According to ML-r2SCAN+rVV10, glassy hafnium lanthanum oxynitride (La/(Hf+La) = 0.4, N/(N+O) = 0.49) (remark: a learned potential made the glass) has a mass density ρm of 8.22 g/cc.
According to ML-r²SCAN, ZrSc3Pd4 (space group No. 123) has a predicted E_gap of 0.00 eV.
At the ML-r2SCAN+U level, Cs2Y2Ti3O10 (space group No. 15) shows a bulk modulus B of 80 GPa.
According to ML-r2SCAN+rVV10 with HSE06 band edges, P63/mmc CaIn2P2(0001) on R-3c IrF3(0001) has a valence band lineup (CaIn2P2 measured from IrF3) of 1.16 eV.
At the ML-r2SCAN+rVV10 level, the C(111) (diamond type)–Re(0001) interface (remark: this method failed a lab check) shows an interfacial work of separation of 2.63 J m-2.
According to ML-r²SCAN, the (010) surface of Cu4Se3Br (space group Pmn21) has a workfunction of 5.79 eV.
At the ML-r2SCAN+rVV10 with HSE06 band edges level, a HfSe2(0001) [P-3m1]/AlN(10-10) [P63mc] junction shows a valence band lineup (HfSe2 measured from AlN) of 0.85 eV.
At the ML-HSE06 + spin-orbit coupling level, the junction between GaSb and In0.8125Al0.1875Sb on a (001) InAs0.125Sb0.875 substrate (remark: this method failed a lab check) shows a valence band lineup (GaSb measured from In0.8125Al0.1875Sb) of 0.31 eV.